crystal & functional & remark & material density [g/cc] \\
\hline
amorphous Si-Zn-Sr-O (cation ratio Si:Zn:Sr = 65:18:17) & ML-r2SCAN+rVV10 & a learned potential made the glass & 3.13 \\